# Approximate values from a learned model for possibly hypothetical materials (not calculations)

ML-r²SCAN gives a Cu4Mg4NiO9(80-1) slab in C2/m, #12 an ionization potential of 4.6 eV. ML-r²SCAN predicts that the (101) surface of Na4ScTi2VS8 in P-1 has an ionization potential of 3.8 eV. ML-r²SCAN predicts that a Ca2Ni(CO3)3(10-14) slab in P-3c1, #165 has an ionization potential of 5.9 eV. ML-r2SCAN+rVV10 gives the (110) surface of SiF4 in C2/c an ionization potential of 10.3 eV. ML-r²SCAN gives a Ca3Nb2O8(20-1) slab in C2/c, #15 an ionization potential of 5.7 eV. ML-r²SCAN gives a MgSiO3(11-4) slab in P21, #4 an ionization potential of 7.0 eV. ML-r²SCAN gives a CsSiAsTe(100) slab in P-43m, #215 an ionization potential of 3.9 eV. ML-r²SCAN gives a Cs2SiSe4(31-2) slab in C2/m, #12 an ionization potential of 4.5 eV. ML-r²SCAN gives an Au3Sc2GaO6(131) slab in C2/m, #12 an ionization potential of 5.0 eV. ML-r2SCAN+rVV10 gives a Na5TaWSe8(30-1) slab in C2, #5 an ionization potential of 5.1 eV. ML-r²SCAN gives an AgAlTiSe4(110) slab in P4122, #91 an ionization potential of 5.7 eV. ML-r²SCAN gives a C17H17NO4Zn(24-1) slab in C2, #5 an ionization potential of 5.7 eV.